Estimates for ideal, clean interfaces

Sn(110) [I4₁/amd]/NbIr(100) [P4/mmm] interface
functional: ML-predicted r2SCAN+rVV10
ideal work of separation (W_sep): 3.43 J m⁻²

Ru₅Si₃(110) [Pbam]/Ni₃S₂(011̄2) [R32] interface
functional: ML-predicted r2SCAN+rVV10
ideal work of separation (W_sep): 3.69 J m⁻²

TiO₂(100) [P4₂/mnm]/ZnO(101̄0) [P6₃mc] interface
functional: ML-predicted r2SCAN+rVV10
ideal work of separation (W_sep): 0.84 J m⁻²

RbO(011) [Immm]/B₆P(101̄1) [R3̄m] interface
functional: ML-predicted r2SCAN+rVV10
ideal work of separation (W_sep): 0.56 J m⁻²

I-42d AgInS2(110) on Cmcm BaPdS2(110)
functional: ML-predicted r2SCAN+rVV10
ideal work of separation (W_sep): 0.63 J m⁻²

Ir(111) [Fm3̄m]/SrGa₄(101) [I4/mmm] interface
functional: ML-predicted r2SCAN+rVV10
ideal work of separation (W_sep): 3.74 J m⁻²

Nb₅Si₃(110) [I4/mcm]/RbI(110) [Fm3̄m] interface
functional: ML-predicted r2SCAN+rVV10
remark: this method failed a lab check: work of separation
ideal work of separation (W_sep): 0.97 J m⁻²

interface between Hf(0001) and MgTiO₃(101̄4)
functional: ML-predicted r2SCAN+rVV10
remark: this method failed a lab check: a work of adhesion's change between two substrates
separation work: 2.16 J m⁻²

W₅Si₃(100) [I4/mcm]/Ca₃SnO(100) [Pm3̄m] interface
functional: ML-predicted r2SCAN+rVV10
remark: this method failed a lab check: work of separation
ideal work of separation (W_sep): 2.03 J m⁻²

interface between Al(001) and YSi(010)
functional: ML-predicted r2SCAN+rVV10
remark: this method has passed no lab check, and failed one on pairs that react
separation work: 1.81 J m⁻²

Ta₂AlC(0001) [P6₃/mmc]/Ag₃Sn(100) [Pmmn] interface
functional: ML-predicted r2SCAN+rVV10
ideal work of separation (W_sep): 3.66 J m⁻²

Al3Sc(111) on IrO2(101) (rutile structure)
functional: ML-predicted r2SCAN+rVV10
remark: this method has passed no lab check, and failed one on pairs that react
separation work: 4.79 J m⁻²

YbSi₂(112̄1) [P6/mmm]/MoC(101̄1) [P6̄m2] interface
functional: ML-predicted r2SCAN+rVV10
ideal work of separation (W_sep): 3.15 J m⁻²

V₃B₄(001) [Immm]/Pd₃Sn(110) [Pm3̄m] interface
functional: ML-predicted r2SCAN+rVV10
ideal work of separation (W_sep): 4.37 J m⁻²

NiSb₂(010) [Pnnm]/LaZn(110) [Pm3̄m] interface
functional: ML-predicted r2SCAN+rVV10
ideal work of separation (W_sep): 2.27 J m⁻²

CoGa(111) [Pm3̄m]/Si(111) [Fd3̄m] interface
functional: ML-predicted r2SCAN+rVV10
remark: this method failed a lab check: work of separation
ideal work of separation (W_sep): 4.56 J m⁻²